- orthorhombic CoAg2 (space group Cmcm, No. 63): ML-r²SCAN (remark: probably metallic, and in good metals electrons carry most of the heat) amorphous limit of the lattice thermal conductivity 0.715 W/(m K)
- Sr4CrN4 (space group Pnma): ML-r2SCAN shifted to the HSE06 gap n at 589 nm 2.70
- ε-GaSe(0001)/RbYS2(10-14): ML-r2SCAN+rVV10 dipole-induced potential shift at the interface 0.18 eV
- orthorhombic Ba2CaMg2H2F14 (space group Immm, No. 71): ML-r²SCAN F_vib(50 K) 66.1 meV/atom
- trigonal CaMg2Sb2 (0001) (space group P-3m1, No. 164): ML-r2SCAN+rVV10 scalar surface stress ½ Tr f (positive if tensile) 0.28 N/m
- triclinic Cs2HgCuH6 (space group P1, No. 1): ML-r²SCAN energy offset ΔE to the next same-spin valence band 0.466 eV
- orthorhombic Cs4Cd3Cl10 (space group Cmmm, No. 65): ML-r2SCAN+rVV10 shifted to the HSE06 gap direct optical absorption coefficient α at λ = 589 nm 0.0 per μm
- orthorhombic B5P3Se3 (space group Pmm2, No. 25): ML-r2SCAN shifted to the HSE06 gap direct-transition absorption onset at α = 10 × 10⁴ cm⁻¹ 3.98 eV
- monoclinic Mg3O2F2 (space group P21/c, No. 14): ML-r²SCAN F_vib(200 K) 61.8 meV/atom
- orthorhombic Al3AsP2 (space group Cmc21, No. 36): ML-r²SCAN universal anisotropy index A^U 0.226
- rhombohedral In2Ni6Sn12Pd8Au13 (space group R-3m, No. 166): ML-r²SCAN bulk modulus 122 GPa
- monoclinic Ca8MgCd3As4Se6 (space group Pm, No. 6), neutral arsenic vacancy: ML-r2SCAN+rVV10 change in total cell magnetization due to one vacancy 0.808 μ_B
- KRh4In5 (space group P4/nmm): ML-r²SCAN reflectivity at 650 nm 55.2 %
- orthorhombic Sn8Te3As4Se5 (space group Pna21, No. 33): ML-r2SCAN+rVV10 shifted to the HSE06 gap long-wavelength index of refraction 4.03
- tetragonal ScSnWO6 (space group P42nm, No. 102): ML-PBEsol+U largest squared electromechanical coupling coefficient for thickness vibration 0.11 %
- ScAuGa11 (space group C2/m): ML-r²SCAN ε″(633 nm) 34.2